TlLi2VSe4 [I-42m] was studied in ML-r²SCAN, where its distance to the next valence band equals 0.130 eV.
Within ML-r2SCAN+U+rVV10, V2I3Br3 [Pm] is found to have a distance to the next valence band of its spin of 0.030 eV.
Cu13O7 [P2/c] was studied in ML-r2SCAN+U, where its largest atomic moment equals 0.56 μB.
Within ML-DD-r2SCANH with spin-orbit coupling, PbSnS4 [I-4] is found to have an excess of the least direct gap over the band gap by DD-r2SCANH of 0.020 eV.
Within ML-r2SCAN shifted to the HSE06 gap, Hf14ZrTcO32 [P1] is found to have a refractive index at long wavelengths of 2.10.
Within ML-r²SCAN, KBaSb [F-43m] is found to have a net moment of 0.000 μB/atom.
C21H36O8 [P1] was studied in ML-r2SCAN+rVV10 shifted to the HSE06 gap, where its efficiency of an ideal solar cell 0.5 μm thick by direct absorption equals 0.0 %.
Sr3Ga2WO8 [P-3m1] was studied in ML-HSE, where its predicted band gap with spin-orbit coupling equals 1.49 eV.